Estimates for ideal, clean interfaces

## rhombohedral barium hexafluorogermanate (10-10) covered by monoclinic lutetium tantalate (010)
ML-estimated r2SCAN+rVV10 results
ideal work of separation (W_sep): 0.6 J m⁻²

## trigonal Ti6O(0001) covered by NaTl-type LiGa(110)
ML-estimated r2SCAN+rVV10 results
ideal work of separation (W_sep): 2.7 J m⁻²

## Fd-3m LuIr2(100) on Pm-3m LaPb3(100)
ML-estimated r2SCAN+rVV10 results
ideal work of separation (W_sep): 2.5 J m⁻²

## trigonal nickel ditelluride (0001) covered by rock-salt indium monotelluride (111)
ML-estimated r2SCAN+rVV10 results
ideal work of separation (W_sep): 0.6 J m⁻²

## P-43m Cu3NbSe4(100) on F-43m AlAs(100)
ML-estimated r2SCAN+rVV10 results
ideal work of separation (W_sep): 1.2 J m⁻²

## tetragonal silver indium sulfide (101) covered by orthorhombic indium vanadate (010)
ML-estimated r2SCAN+rVV10 results
ideal work of separation (W_sep): 0.7 J m⁻²

## Im-3m Mo(110) on I4/mmm Ba2SnO4(001)
ML-estimated r2SCAN+rVV10 results
remark: this method failed a lab check: work of separation
ideal work of separation (W_sep): 0.8 J m⁻²

## Fm-3m TbN(100) on P63/mmc LiNbO2(0001)
ML-estimated r2SCAN+rVV10 results
ideal work of separation (W_sep): 1 J m⁻²

## Fd-3m HfMo2(110) on Fm-3m Cs2TeCl6(110)
ML-estimated r2SCAN+rVV10 results
remark: this method failed a lab check: work of separation
ideal work of separation (W_sep): 2.2 J m⁻²

## orthorhombic scandium(III) sulfide (001) covered by body-centered tetragonal indium(101)
ML-estimated r2SCAN+rVV10 results
remark: this method failed a lab check: work of separation
ideal work of separation (W_sep): 0.6 J m⁻²

## tetragonal barium titanate (110) covered by Chevrel-phase Mo3Te4(01-12)
ML-estimated r2SCAN+rVV10 results
remark: this method failed a lab check: work of separation
ideal work of separation (W_sep): 0.5 J m⁻²

## CuAu(101) on SrSnO3(001) (orthorhombic perovskite structure)
ML-estimated r2SCAN+rVV10 results
remark: this method failed a lab check: a work of adhesion's change between two substrates
separation work: 1.3 J m⁻²